* RbGa2AlF8 (No. 67), (110) facet, from the bulk band edges: ML-r²SCAN VBM depth below vacuum 6.75 eV
* LaPS3 (No. 8), (010) facet, from the bulk band edges: ML-r²SCAN VBM depth below vacuum 5.62 eV
* HgCd2S3 (No. 36), (010) facet, from the bulk band edges: ML-HSE06 VBM depth below vacuum 6.51 eV
* RaMg2FeH8 (No. 164), (10-11) facet, from the bulk band edges: ML-r²SCAN VBM depth below vacuum 3.83 eV
* PmScO3 (No. 62), (210) facet, from the bulk band edges: ML-HSE06 (remark: 4f levels left out) VBM depth below vacuum 7.17 eV
* Al4As6O21 (No. 190), (10-12) facet, from the bulk band edges: ML-r²SCAN VBM depth below vacuum 8.57 eV
* TeS (No. 62), (100) facet, from the bulk band edges: ML-r2SCAN+rVV10 VBM depth below vacuum 5.08 eV
* As2S3 (No. 12), (100) facet, from the bulk band edges: ML-r2SCAN+rVV10 VBM depth below vacuum 5.53 eV
* Cd17Ge2Te17 (No. 25), (001) facet, from the bulk band edges: ML-r2SCAN+rVV10 VBM depth below vacuum 4.87 eV
* Li4Sn3O8 (No. 213), (110) facet, from the bulk band edges: ML-HSE06 VBM depth below vacuum 7.74 eV
* GaVF6 (No. 9), (010) facet, from the bulk band edges: ML-r2SCAN+rVV10 VBM depth below vacuum 7.77 eV
* Cs4(HSeO4)(HSO4)3 (No. 1), (110) facet, from the bulk band edges: ML-HSE06 VBM depth below vacuum 7.65 eV
* SrTi2O5 (No. 62), (100) facet, from the bulk band edges: ML-r2SCAN+U VBM depth below vacuum 5.47 eV
* Sc4N2S3 (Pnnm), (210) surface, from the bulk band edges: ML-HSE06 VBM depth below vacuum 5.59 eV
* YScGeS4 (No. 157), (0001) facet, from the bulk band edges: ML-HSE06 VBM depth below vacuum 6.10 eV
* CoBO3 (No. 167), (10-14) facet, from the bulk band edges: ML-HSE06 VBM depth below vacuum 8.67 eV
* SbN2F3 (No. 11), (10-4) facet, from the bulk band edges: ML-r2SCAN+rVV10 VBM depth below vacuum 7.95 eV
* Rb3BiTe3 (No. 198), (100) facet, from the bulk band edges: ML-HSE06 VBM depth below vacuum 4.48 eV
* La2O2(SnN2) (No. 164), (0001) facet, from the bulk band edges: ML-HSE06 VBM depth below vacuum 5.09 eV
* K2VAs2 (No. 72), (001) facet, from the bulk band edges: ML-r2SCAN+rVV10 VBM depth below vacuum 2.00 eV
* LiCdBSe3 (No. 9), (13-3) facet, from the bulk band edges: ML-HSE06 VBM depth below vacuum 6.29 eV
* SrZnS2 (Cmc21), (010) surface, from the bulk band edges: ML-HSE06 VBM depth below vacuum 6.11 eV
* CsClO2 (No. 63), (110) facet, from the bulk band edges: ML-r²SCAN VBM depth below vacuum 4.56 eV
* Cs4K2Rb3Tl3Br12 (No. 148), (2-1-13) facet, from the bulk band edges: ML-HSE06 VBM depth below vacuum 5.83 eV